Approximate values: calculated results with some random noise added.

For Si₀.₅Ge₀.₅ on (111) Si with Te substitution for either Ge or Si at the interface (1.95×10¹⁴/cm²) (remark: the alloy is an ordered stand-in), the approximate r2SCAN substitutional impurity energy on the silicon site in the bulk region of Si₀.₅Ge₀.₅, referenced to the principal interface site is 0.2 eV.
Density functional theory with approximate HSE06 puts the pairing energy for E_F = E_v + E_g/2 (positive if bound) for a scandium–fluorine defect pair (Sc_Ga–F_N) in hexagonal gallium nitride at 0.69 eV.
Approximate HSE06 predicts the pairing energy for neutral defects (positive if bound) for As on Si's site next to Hf on Si's site in alpha-quartz SiO2 (P3221) to be about 0.6 eV.
For substitutional As on Si site 3 (2 Ge and 2 Si neighbours) in plane 2 of the a-Ti₀.₅₀(Si,Ge)0.50/Si₀.₅Ge₀.₅ contact (wide sample 6), we find the approximate r2SCAN (VASP, relaxed) impurity segregation energy from the bulk to be about -0.7 eV.
Estimated E_mig for 3D diffusion for H migration by the interstitial mechanism in SiGe (F-43m, ordered zinc-blende, charge -1) (approximate HSE06): about 1.2 eV.
Using approximate r2SCAN, we find that the E_mig for 3D diffusion for interstitial arsenic diffusion in cubic yttrium oxide (Ia-3, bixbyite, q=+3) is 2.09 eV.
Based on approximate HSE06, the pairing energy for neutral defects (positive if bound) for a phosphorus–gallium defect pair (P_Ge–Ga_Ge) in diamond-cubic germanium is estimated at 1.89 eV.
The approximate HSE06 number for the change in band lineup (InAs minus GaSb) of interstitial Cl at the InAs/GaSb(001) interface (1.33×10¹⁴/cm²) is 0.18 eV.
At the approximate HSE06 level, the trap level E_t − E_v (−/0) for Hf on Ge's site next to Y on Ge's site in alpha-quartz GeO2 (P3121) (remark: Hf_Ge–Y_Ge(0) is lower with its parts further apart; Hf_Ge–Y_Ge(-1) is lower with its parts further apart) is 2.82 eV.
Result for substitutional Se on Ge or Si sites at the Ge/Si(111) interface (1.95×10¹⁴/cm²), approximate HSE06 level, substitutional impurity energy in the second atomic plane of silicon, referenced to the principal interface site: 0.04 eV.
Modelling B in place of Ga or In at the interface of In0.25Ga0.75As on GaAs(001) (0.78×10¹⁴ per cm²) with approximate r2SCAN, one finds that the change in band lineup (In₀.₂₅Ga₀.₇₅As minus GaAs) is 0.00 eV.
